Zn11BeW12O48 (space group C2)
functional: ML-r²SCAN with spin–orbit coupling
spin-splitting coefficient αVB: 0.0640 eV Å

K2ZnS2 (space group Ibam)
functional: ML-r²SCAN with spin–orbit coupling
spin-splitting coefficient αVB: 0.0000 eV Å